Calculated results with some random noise added

Calculations on the -1 state of mobile interstitial F in InGaAs2 (ordered zinc-blende) with approximate HSE06 (remark: The lowest form's or the saddle's largest moves, in the smaller cell and then in HSE06, add up to over 0.8 Å, so HSE06's value is less sure) yield a hopping barrier for long-range diffusion (within the (0 0 1) plane) of 0.16 eV.